Within ML-DFT-r2SCAN, orthorhombic Pd5Pt [Cmmm, #65] is found to have a modulus of hydrostatic compression of 195 GPa.
tetragonal La2AuIn4Ga3 [P-4m2, #115] was studied in ML-DFT-r2SCAN, where its modulus of hydrostatic compression equals 67 GPa.
Within ML-r²SCAN+rVV10, monoclinic SrSAs [P2_1/m, #11] is found to have a modulus of hydrostatic compression of 46 GPa.
Within ML-DFT-r2SCAN, PtB3 [P-6m2] is found to have a modulus of hydrostatic compression of 260 GPa.
Within ML-DFT-r2SCAN, tetragonal Ba2SrLaO4 [P4/mmm, #123] is found to have a modulus of hydrostatic compression of 88 GPa.
Within ML-DFT-r2SCAN, cubic ScPd3 [Pm-3m, #221] is found to have a modulus of hydrostatic compression of 160 GPa.
Within ML-DFT-r2SCAN, monoclinic La2V2Ge3 [C2/m, #12] is found to have a modulus of hydrostatic compression of 79 GPa.
monoclinic Cu3CdMnSbO6 [C2, #5] was studied in ML-r²SCAN+U, where its modulus of hydrostatic compression equals 119 GPa.